Estimates for ideal, clean interfaces

ML-r2SCAN+rVV10 run on YAg(110) on ScS(100) finished: work of separation = 1.2 J/m²
ML-r2SCAN+rVV10 run on Pnnm RuAs2(001) on Fm-3m ZrO2(111) finished: work of separation = 1 J/m²
ML-r2SCAN+rVV10 run on P6/mmm CoSn(20-21) on Pm-3m Ni3Ge(100) finished: work of separation = 4.1 J/m²
ML-r2SCAN+rVV10 run on TiB2(0001) on Ir3Si(101) finished: work of separation = 6.6 J/m²